Rough figures, taken from calculations and perturbed at random

Crystal	Space group	Case	Method	(3-/-) CTL above the VBM [eV]
HfO2	Pca21	Sr on Hf's site next to interstitial H	approximate HSE06	4.06